# Neural-network predictions for real and hypothetical materials

ordered Sn0.5Si0.5S2 in Pc, neutral V_S, in the sulfur-rich limit; ML-DFT-r2SCAN; defect formation energy 1.26 eV
FeNiGe in P63/mmc, neutral V_Ni, in the nickel-rich limit; ML-DFT-r2SCAN; defect formation energy 0.43 eV